Machine-learning estimates for known or invented materials (not calculations).

[ML-HSE06 with spin–orbit coupling] In0.625Ga0.375As0.875Sb0.125–Cd0.625Mg0.375S0.6875Se0.25Te0.0625 heterointerface, pseudomorphic on GaSb(001) (remark: this method failed a lab check): valence band lineup (In0.625Ga0.375As0.875Sb0.125 measured from Cd0.625Mg0.375S0.6875Se0.25Te0.0625) = 1.24 eV
[ML-HSE06 with spin–orbit coupling] AlAs–In0.5625Ga0.4375As0.8125P0.1875 heterointerface, pseudomorphic on In0.4375Al0.5625P(001) (remark: this method failed a lab check): valence band lineup (AlAs measured from In0.5625Ga0.4375As0.8125P0.1875) = -0.67 eV
[ML-HSE06 with spin–orbit coupling] CdTe/CdSe0.0625Te0.9375 on CdTe(001) (remark: this method failed a lab check): valence band lineup (CdTe measured from CdSe0.0625Te0.9375) = 0.01 eV
[ML-HSE06 with spin–orbit coupling] Cd0.125Zn0.875O/Al0.875Ga0.125N on AlN(0001) (remark: this method failed a lab check): valence band lineup (Cd0.125Zn0.875O measured from Al0.875Ga0.125N) = 0.94 eV
[ML-HSE06 with spin–orbit coupling] In0.75Ga0.25As0.5625P0.4375/In0.125Al0.875As0.125Sb0.875 on InP(001) (remark: this method failed a lab check): valence band lineup (In0.75Ga0.25As0.5625P0.4375 measured from In0.125Al0.875As0.125Sb0.875) = -0.62 eV
[ML-HSE06 with spin–orbit coupling] InAsP (P content 31.25%)–In0.375Al0.625As0.75P0.25 heterointerface, pseudomorphic on InP(110) (remark: this method failed a lab check): valence band lineup (InAs0.6875P0.3125 measured from In0.375Al0.625As0.75P0.25) = 0.34 eV
[ML-HSE06 with spin–orbit coupling] In0.8125Al0.1875As/Hg0.1875Mg0.8125Se on GaSb(001) (remark: this method failed a lab check): valence band lineup (In0.8125Al0.1875As measured from Hg0.1875Mg0.8125Se) = 1.13 eV
[ML-HSE06 with spin–orbit coupling] GaAs0.375P0.625/Si0.375Ge0.625 on GaAs(001) (remark: this method failed a lab check): valence band lineup (GaAs0.375P0.625 measured from Si0.375Ge0.625) = -0.44 eV
[ML-HSE06 with spin–orbit coupling] InGaAs (In content 56.25%)–In0.75Al0.1875Ga0.0625As0.75Sb0.25 heterointerface, pseudomorphic on InP(001) (remark: this method failed a lab check): valence band lineup (In0.5625Ga0.4375As measured from In0.75Al0.1875Ga0.0625As0.75Sb0.25) = -0.31 eV
[ML-HSE06 with spin–orbit coupling] AlAsSb (Sb content 68.75%)–In0.8125Ga0.1875As0.5Sb0.5 heterointerface, pseudomorphic on GaP0.5Sb0.5(001) (remark: this method failed a lab check): valence band lineup (AlAs0.3125Sb0.6875 measured from In0.8125Ga0.1875As0.5Sb0.5) = -0.48 eV
[ML-HSE06 with spin–orbit coupling] In0.375Ga0.625As0.8125Sb0.1875–InAlAs (In content 50%) heterointerface, pseudomorphic on InP(001) (remark: this method failed a lab check): valence band lineup (In0.375Ga0.625As0.8125Sb0.1875 measured from In0.5Al0.5As) = 0.50 eV
[ML-HSE06 with spin–orbit coupling] CdMgSe (Cd content 43.75%)–AlAsSb (Sb content 43.75%) heterointerface, pseudomorphic on InP(001) (remark: this method failed a lab check): valence band lineup (Cd0.4375Mg0.5625Se measured from AlAs0.5625Sb0.4375) = -1.42 eV